## CaP2 (Pc)
ML-r2SCAN+rVV10 results
remark: without LO-TO splitting
highest phonon wavenumber at q = 0 (without LO–TO splitting): 436 1/cm

## GaAg2AuO4 (P1)
ML-r2SCANh results
remark: without LO-TO splitting
highest phonon wavenumber at q = 0 (without LO–TO splitting): 691 1/cm

## CsHC4Te4Cl2 (Pmn2_1)
ML-DFT (r2SCAN) results
remark: without LO-TO splitting
highest phonon wavenumber at q = 0 (without LO–TO splitting): 2198 1/cm

## sodium triniobate (NaNb3O8) (Ibam)
ML-DFT (r2SCAN) results
remark: without LO-TO splitting
highest phonon wavenumber at q = 0 (without LO–TO splitting): 877 1/cm

## Li3Al13O26H10 (R-3m)
ML-DFT (r2SCAN) results
remark: without LO-TO splitting
highest phonon wavenumber at q = 0 (without LO–TO splitting): 2770 1/cm

## Li2La3Ni3C2O15 (P21/c)
ML-r2SCANh results
remark: without LO-TO splitting
highest phonon wavenumber at q = 0 (without LO–TO splitting): 1485 1/cm

## BaTh(PO4)2 (C2/c)
ML-DFT (r2SCAN) results
remark: without LO-TO splitting
highest phonon wavenumber at q = 0 (without LO–TO splitting): 1121 1/cm

## Zn8Ag16SnGe7S32 (Pma2)
ML-hybrid DFT (HSE06) results
remark: without LO-TO splitting
highest phonon wavenumber at q = 0 (without LO–TO splitting): 410 1/cm

## RbTbZnTe3 (C2/c)
ML-DFT (r2SCAN) results
remark: without LO-TO splitting
highest phonon wavenumber at q = 0 (without LO–TO splitting): 184 1/cm

## KIO2F2 (Pca21)
ML-DFT (r2SCAN) results
remark: without LO-TO splitting
highest phonon wavenumber at q = 0 (without LO–TO splitting): 854 1/cm

## K2Mn(SeO3)2 (P2_1/c)
ML-r2SCAN+U results
remark: without LO-TO splitting
highest phonon wavenumber at q = 0 (without LO–TO splitting): 820 1/cm

## langbeinite-type Rb2Mg2(SO4)3
ML-hybrid DFT (HSE06) results
remark: without LO-TO splitting
highest phonon wavenumber at q = 0 (without LO–TO splitting): 1254 1/cm

## Co3Ga2Al (P4/mmm)
ML-DFT (r2SCAN) results
remark: without LO-TO splitting
highest phonon wavenumber at q = 0 (without LO–TO splitting): 355 1/cm

## HoPt5Cd (P4/mmm)
ML-DFT (r2SCAN) results
remark: without LO-TO splitting
highest phonon wavenumber at q = 0 (without LO–TO splitting): 197 1/cm

## Ba3Sc2O5Te (P4/mmm)
ML-DFT (r2SCAN) results
remark: without LO-TO splitting
highest phonon wavenumber at q = 0 (without LO–TO splitting): 713 1/cm

## Sc4TcCl4 (C2/c)
ML-DFT (r2SCAN) results
remark: without LO-TO splitting
highest phonon wavenumber at q = 0 (without LO–TO splitting): 322 1/cm

## RbScMo2O8 (P1)
ML-DFT (r2SCAN) results
remark: without LO-TO splitting
highest phonon wavenumber at q = 0 (without LO–TO splitting): 972 1/cm

## CaHf4N6 (Cmcm)
ML-DFT (r2SCAN) results
remark: without LO-TO splitting
highest phonon wavenumber at q = 0 (without LO–TO splitting): 794 1/cm

## Hf2Ni2GaBi (I-42d)
ML-DFT (r2SCAN) results
remark: without LO-TO splitting
highest phonon wavenumber at q = 0 (without LO–TO splitting): 246 1/cm

## VO(NO3)2 (I4/mcm)
ML-r2SCAN+U results
remark: without LO-TO splitting
highest phonon wavenumber at q = 0 (without LO–TO splitting): 1737 1/cm

## Sc3Ti5Ni4H3O21 (Pm)
ML-DFT (r2SCAN) results
remark: without LO-TO splitting
highest phonon wavenumber at q = 0 (without LO–TO splitting): 3396 1/cm

## LiGeO4·H2O (P-1)
ML-DFT (r2SCAN) results
remark: without LO-TO splitting
highest phonon wavenumber at q = 0 (without LO–TO splitting): 3775 1/cm

## zirconium selenite (Zr(SeO3)2) (P2_1)
ML-r2SCANh results
remark: without LO-TO splitting
highest phonon wavenumber at q = 0 (without LO–TO splitting): 941 1/cm

## Bi2FeTe4 (R-3m)
ML-r2SCAN+rVV10 results
remark: without LO-TO splitting
highest phonon wavenumber at q = 0 (without LO–TO splitting): 163 1/cm